Learned estimates of DFT results for real and hypothetical materials (not simulated directly)

compound, functional, remark, result
AuI(001) (P42/ncm)/CdS(0001)A (P63mc) interface, ML-r²SCAN+rVV10 with HSE06 band edges, -, valence band lineup (AuI measured from CdS) 0.60 eV
HfZrO4(001) (P-1) [baddeleyite (001)]/NiPS3(001) (C2/m) interface, ML-r²SCAN+rVV10 with HSE06 band edges, -, valence band lineup (HfZrO4 measured from NiPS3) -1.20 eV
R-3c AlF3(10-14) on I4mm Pb2ZrTiS6(110) [perovskite (100)], ML-r²SCAN+rVV10 with HSE06 band edges, -, valence band lineup (AlF3 measured from Pb2ZrTiS6) -6.08 eV
Ca3SiO(100) (Pnma)/GaN(100) (F-43m) interface, ML-r²SCAN+rVV10 with HSE06 band edges, -, valence band lineup (Ca3SiO measured from GaN) 2.05 eV
ZnGeN2(010) (Pna21)/SmSI(0001) (R-3m) interface, ML-r²SCAN+rVV10 with HSE06 band edges, 4f levels left out, valence band lineup (ZnGeN2 measured from SmSI) 0.12 eV
RuTe2(100) (Pa-3)/Ge(100) (Fd-3m) interface, ML-r²SCAN+rVV10 with HSE06 band edges, -, valence band lineup (RuTe2 measured from Ge) -1.16 eV
MgPSe3(0001) (R-3)/MgS(100) (Fm-3m) interface, ML-r²SCAN+rVV10 with HSE06 band edges, -, valence band lineup (MgPSe3 measured from MgS) -0.83 eV
MoO3(100) (Pnma)/MgTiO3(0001) (R-3) interface, ML-r²SCAN+rVV10 with HSE06 band edges, -, valence band lineup (MoO3 measured from MgTiO3) -1.97 eV